Neural-network predictions for real and hypothetical materials (not simulated directly).

Bi4Te5Se in Cm / ML-r²SCAN+rVV10 / mean lattice thermal conductivity with one isotope of each element at 300 K by the Boltzmann equation in r2SCAN 1.25 W/(m K)
BL ZrTiTe4 / ML-r²SCAN+rVV10 (remark: this method failed a lab check) / work of separation 0.343 J/m²
NbSe2–1L-ZrNCl interface / ML-r²SCAN+rVV10 with HSE06 band edges (remark: this method failed a lab check) / electron barrier 1.13 eV
cubic GeTe(100) on top of stannite Ag2ZnSnS4(001) / ML-r²SCAN+rVV10 (remark: this method failed a lab check) / work of separation 0.53 J/m²
amorphous Al58In42 oxide / ML-r²SCAN (remark: a learned potential made the glass) / static dielectric constant 11.6
hexagonal HfCa(21-31) slab in P-6m2 / ML-r²SCAN / surface energy 0.88 J/m²
monoclinic Sr4As4SeS2 in C2/c / ML-evGW0 / estimated band gap 1.92 eV
SrCa2Hf2GeSe4S6 in P21/c / ML-r²SCAN / mean electron effective mass 0.73 electron masses
monoclinic Na4Nb2SbAsO12 in C2 / ML-r²SCAN / bulk modulus 114 GPa
rhombohedral Sb in R-3m, dilute limit of W doping / ML-r²SCAN+rVV10 / heat of solution from its element 3.23 eV
CoAl(110) on La2O3(0001) (A-type sesquioxide structure) / ML-r²SCAN+rVV10 (remark: this method failed a lab check) / work of separation 1.18 J/m²
tetragonal La11N12S4 in P-4 / ML-PBEsol / formation energy -1.49 eV per atom